Estimated by a model fitted to DFT

Calculations on a MgO (100)/InAs (100) stack with ML-estimated r2SCAN+rVV10 yield an ideal work of separation of 0.63 J/m². Calculations on a Tc (10$\bar{1}$0)/BaWO$_4$ (001) stack with ML-estimated r2SCAN+rVV10 (remark: this method failed a lab check: work of separation) yield an ideal work of separation of 1.08 J/m². Calculations on a MnTe (10$\bar{1}$0)/Mg$_3$NF$_3$ (100) stack with ML-estimated r2SCAN+rVV10 yield an ideal work of separation of 0.35 J/m². With ML-estimated r2SCAN+rVV10, we obtain for a TiC (100)/Ta$_2$GaC (0001) stack an ideal work of separation of 4.33 J/m². Calculations on a SrNb$_2$O$_6$ (010)/InGaSb$_2$ (100) [zincblende (110)] stack with ML-estimated r2SCAN+rVV10 yield an ideal work of separation of 0.45 J/m². Calculations on a MgCl$_2$ (0001)/ε-GaSe (0001) stack with ML-estimated r2SCAN+rVV10 yield an ideal work of separation of 0.23 J/m². With ML-estimated r2SCAN+rVV10, we obtain for La(111) on NiGe(210) (MnP structure) (remark: this method has passed no lab check, and failed one on pairs that react) an ideal work of separation of 2.95 J/m². With ML-estimated r2SCAN+rVV10, we obtain for a Zr$_2$InN (0001)/GaP (100) stack (remark: this method failed a lab check: work of separation) an ideal work of separation of 3.15 J/m². Calculations on CuPd (110) on a WB (112) (α-MoB type) substrate with ML-estimated r2SCAN+rVV10 (remark: this method has passed no lab check, and failed one on pairs that react) yield an ideal work of separation of 3.83 J/m². With ML-estimated r2SCAN+rVV10, we obtain for P-6m2 WN(0001) on R32 Ni3Se2(10-11) an ideal work of separation of 3.09 J/m². With ML-estimated r2SCAN+rVV10, we obtain for a CoSi (110)/MnIr (110) stack an ideal work of separation of 3.99 J/m². With ML-estimated r2SCAN+rVV10, we obtain for a NbP (103)/As$_2$Te$_3$ (001) stack (remark: this method failed a lab check: work of separation) an ideal work of separation of 0.81 J/m². With ML-estimated r2SCAN+rVV10, we obtain for Im-3m Li(100) on P213 RuGe(100) (remark: this method failed a lab check: work of separation) an ideal work of separation of 2.31 J/m². With ML-estimated r2SCAN+rVV10, we obtain for a K$_2$Se (110)/hexagonal CdSe (11$\bar{2}$0) stack an ideal work of separation of 0.46 J/m². Calculations on an ilmenite-type CaSnO$_3$ (10$\bar{1}$4)/Ga$_2$AsP (100) [zincblende (110)] stack with ML-estimated r2SCAN+rVV10 yield an ideal work of separation of 1.27 J/m². With ML-estimated r2SCAN+rVV10, we obtain for a NdZn (110)/Na$_2$PtO$_2$ (010) stack (remark: this method failed a lab check: work of separation) an ideal work of separation of 1.49 J/m².